## MnNi9Fe2 in P4/mmm
ML-r²SCAN results
ω_p: 5.58 eV

## 1L antimonene in contact with Bi(011̄2)
ML-r2SCAN+rVV10 results
work of separation without relaxation: 0.34 J/m²

## Ta₂Sb₁₂Pb₉O₃₂ in P2₁2₁2₁, no. 19
ML-HSE results
predicted band gap: 2.13 eV

## NaY3SiTe7 in P63
ML-r²SCAN results
predicted band gap: 1.28 eV

## CoCr₆NaTe₄C₈ in Cm, no. 8
ML-r²SCAN results
shear elastic modulus: 29.4 GPa

## 4H SiC(101̄0)/orthorhombic BaI₂(101)
ML-r2SCAN+rVV10 results
remark: this method failed a lab check
work of separation per unit area: 0.74 J/m²

## BiAgRb₂Cl₆ in P2₁/c, no. 14
ML-r2SCAN+rVV10 results
average electron effective mass: 0.58 m_0

## CuFeSb₂ in P3̄m1, no. 164
ML-r²SCAN results
ω_p: 4.40 eV

## 1L MoSSe (S side down) in contact with Mg(101̄0)
ML-r2SCAN+rVV10 with HSE06 band edges results
remark: this method failed a lab check
φ_Bn: 0.27 eV

## Mn2Be9FeSe12 in C2/m
ML-r²SCAN results
m_h*: 2.85 m_0

## (1 0 2) CoMn₆Ge surface in Amm2, no. 38
ML-r²SCAN results
WF: 4.10 eV

## (1 1 0) Sr₃Ba₂Si₂N₆ surface in C2/c, no. 15
ML-r²SCAN results
ionization energy: 1.93 eV

## (0 0 1) Al₄La₆Sr₆O₂₁ surface in Cmcm, no. 63
ML-RPBE results
RPBE adsorption energy of H: 0.43 eV

## (1 0 2̄) BiAs₃S₆ surface in P2₁/m, no. 11
ML-r2SCAN+rVV10 results
ionization energy: 5.50 eV

## Zn₉Co₂Eu in P6/mmm, no. 191, interstitial Zn (Znᵢ) diffusion, path: the easiest
ML-r2SCAN on a learned potential's paths results
activation barrier for hopping: 0.20 eV

## Pb4S3Se in R3m
ML-HSEsol results
total (electronic + ionic) dielectric constant: 106

## Cd(C₂H₆OS)₂(SCN)₂ in P1̄, no. 2
ML-r2SCAN and r2SCAN+rVV10 results
total (electronic + ionic) dielectric constant: 4.58

## tetragonal Zr₃GeO₈(101)/foordite SnNb₂O₆(001) heterostructure
ML-r2SCAN+rVV10 with HSE06 band edges results
VBO (Zr₃GeO₈ − SnNb₂O₆): -1.75 eV

## crystalline Y₃Mg on an Al₂O₃ substrate
ML-r²SCAN results
remark: a learned potential made the glass
ideal work of separation with unrelaxed surfaces: 3.97 J/m²

## Hf(0001) deposited on ZrSiO₄(101) (zircon type)
ML-r2SCAN+rVV10 with HSE06 band edges results
φ_Bn: 1.84 eV

## In₂Mg₂RbCsF₁₂ in F4̄3m, no. 216
ML-r²SCAN results
average electron effective mass: 0.60 m_0

## amorphous Si53Y38Ta9 oxide
an ML model of a learned potential results
mass density ρ_m: 3.96 g/cc

## Cs2CoS2 in Pbam
ML-r2SCAN and r2SCAN+rVV10 results
total (electronic + ionic) dielectric constant: 7.9

## melt-quenched amorphous (Nb₂O₅)₀.₅₅(Lu₂O₃)₀.₄₅
ML-r2SCAN with HSE06's shift results
remark: a learned potential made the glass; this method failed a lab check
predicted Tauc gap: 4.38 eV